# Approximate values from a learned model for materials that may not exist (not calculations)

ML-r²SCAN with HSE06 band edges run on Sc₃YSe₆ (space group P2₁/m), Se-site Au, Δμ at the growth limit of lowest defect ΔHf (remark: further charges may be stable) finished: formation energy with Fermi level in mid gap = 1.12 eV